Output of a DFT surrogate for materials that may not exist (not simulated directly).

ML-r²SCAN+rVV10 run on amorphous zinc aluminum oxynitride (Zn₀.₈₇Al₀.₁₃O₀.₅₈₉N₀.₃₁₇) (remark: a learned potential made the glass) finished: Young's modulus E = 102 GPa
ML-r²SCAN with hybrid band edges run on Nb₀.₅Si₀.₅O₁.₃₇N₀.₅₉ deposited on 4H-SiC (remark: a learned potential made the glass; this method failed a lab check) finished: conduction band offset (insulator relative to the semiconductor) = 0.1 eV
ML-r²SCAN with HSE06 band edges run on GaSb(001) covered by VIr (remark: this method failed a lab check) finished: E_c − E_F at the interface = 0.4 eV
ML-HSE06 hybrid DFT run on CuHg₂AlS₄ (I4̄, no. 82), (001) surface plane, from the bulk band edges finished: ionization energy = 5.7 eV
ML-r2SCAN meta-GGA run on CsCrSe (P4/nmm, no. 129), neutral Cr monovacancy, Cr-rich conditions finished: E_form = 0.0 eV
ML-HSE06 hybrid DFT run on Bi₃Ir₈Sb₅Se₆S₂ (R3, no. 146), (022̄1) surface plane, from the bulk band edges finished: ionization energy = 5.1 eV
ML-HSE06 hybrid DFT run on Mg₂FeTeO₆ (P1, no. 1), (100) surface plane, from the bulk band edges finished: ionization energy = 5.1 eV
ML-r2SCAN meta-GGA run on RaBi₂S₄ (Pnma, no. 62), (100) surface plane finished: γ_surf = 0.4 J m⁻²
ML-r2SCAN meta-GGA run on Ba3IrO7 (P4/mbm), (100) surface finished: E_vac − E_F = 4.6 eV
ML-r2SCAN meta-GGA run on Mg₃Mn₄Ga₃Fe₄Au₄ (P4bm, no. 100) finished: predicted energy band gap = 0.0 eV
ML-r²SCAN+rVV10 run on Zn₄Se₃S (Pmm2, no. 25) (remark: without LO-TO splitting) finished: top zone-centre optical mode = 299 cm-1
ML-HSE06 with spin–orbit coupling run on Ga₀.₅₆₂₅In₀.₄₃₇₅As/AlSb₀.₁₈₇₅P₀.₈₁₂₅, strained to GaAs (110) (remark: this method failed a lab check) finished: valence-band offset (first layer minus the second layer) = 0.6 eV